Estimated by a model fitted to DFT

Formula & Functional & Remark & Work of separation [J/m²] \\
\hline
P63/mmc Ti(10-10) on P4/nmm BaZrN2(001) & estimated r2SCAN+rVV10 & this method failed a lab check: work of separation & 1.89 \\
lanthanum indate (110) (Pnma)/ScAlN$_{2}$(100) (Pmc2$_{1}$) [wurtzite (11-20)] & estimated r2SCAN+rVV10 & - & 2.54 \\
P4/mmm PdHg(101) on Pmc21 ScAlN2(100) [wurtzite (11-20)] & estimated r2SCAN+rVV10 & this method failed a lab check: work of separation & 1.32 \\
F-43m AlAs(110) on Cmc21 Ca3Ti2O7(100) & estimated r2SCAN+rVV10 & - & 0.94 \\